Machine-learning estimates.

## La4Y2ScAl6Co2 (space group Amm2)
ML-r2SCAN meta-GGA results
fraction of incident sunlight absorbed by an opaque specimen: 42 %

## LaAgIn (space group P-62m)
ML-r2SCAN meta-GGA results
fraction of incident sunlight absorbed by an opaque specimen: 41 %

## Ti4Mn3Ru (space group P4/mmm)
ML-r2SCAN meta-GGA results
fraction of incident sunlight absorbed by an opaque specimen: 43 %

## Li2Ac4Te3Se3 (space group P2_1/c)
ML-r2SCAN meta-GGA results
fraction of incident sunlight absorbed by an opaque specimen: 72 %

## PdPt2Mg (space group R-3m)
ML-r2SCAN meta-GGA results
fraction of incident sunlight absorbed by an opaque specimen: 30 %

## La28Sb8Se5O14 (space group Ibca)
ML-r2SCAN+rVV10 results
fraction of incident sunlight absorbed by an opaque specimen: 62 %

## Mn2Ni2GaAs (space group P2_1/m)
ML-r2SCAN meta-GGA results
fraction of incident sunlight absorbed by an opaque specimen: 45 %

## TmRh2Cu2 (space group I4/mmm)
ML-r2SCAN meta-GGA results
fraction of incident sunlight absorbed by an opaque specimen: 40 %

## Ta6Ga7 (space group R-3m)
ML-r2SCAN meta-GGA results
fraction of incident sunlight absorbed by an opaque specimen: 43 %

## In3Ga4 (space group I4/mmm)
ML-r2SCAN meta-GGA results
fraction of incident sunlight absorbed by an opaque specimen: 9 %

## PdPt9Al2 (space group P4/mmm)
ML-r2SCAN meta-GGA results
fraction of incident sunlight absorbed by an opaque specimen: 31 %

## MgZr6N (space group P-1)
ML-r2SCAN meta-GGA results
fraction of incident sunlight absorbed by an opaque specimen: 42 %

## Sr2Ca3Hf3Ga6Ag (space group I-4m2)
ML-r2SCAN meta-GGA results
fraction of incident sunlight absorbed by an opaque specimen: 47 %

## La8Zn (space group I4/mmm)
ML-r2SCAN meta-GGA results
fraction of incident sunlight absorbed by an opaque specimen: 25 %

## Ba2Hf3ScZn3In4Ir (space group P-4m2)
ML-r2SCAN meta-GGA results
fraction of incident sunlight absorbed by an opaque specimen: 46 %

## La3Sc4Zn4Ga4C2 (space group P21)
ML-r2SCAN meta-GGA results
fraction of incident sunlight absorbed by an opaque specimen: 45 %

## Hf3TiRh4 (space group P4mm)
ML-r2SCAN meta-GGA results
fraction of incident sunlight absorbed by an opaque specimen: 43 %

## ScTiCu4InGa (space group P4/mmm)
ML-r2SCAN meta-GGA results
fraction of incident sunlight absorbed by an opaque specimen: 49 %

## SrAl6Nb2 (space group P4/mmm)
ML-r2SCAN meta-GGA results
fraction of incident sunlight absorbed by an opaque specimen: 43 %

## EuAg (space group Pnma)
ML-r2SCAN meta-GGA results
fraction of incident sunlight absorbed by an opaque specimen: 38 %

## La15Zn6Cu3Pd2Au4 (space group P4/mmm)
ML-r2SCAN meta-GGA results
fraction of incident sunlight absorbed by an opaque specimen: 38 %

## Sr2Pt7 (space group R-3m)
ML-r2SCAN meta-GGA results
fraction of incident sunlight absorbed by an opaque specimen: 36 %

## Y6Ni4Ir9 (space group R-3m)
ML-r2SCAN meta-GGA results
fraction of incident sunlight absorbed by an opaque specimen: 35 %

## Tl8Cr3PSe4 (space group R-3m)
ML-r2SCAN meta-GGA results
fraction of incident sunlight absorbed by an opaque specimen: 54 %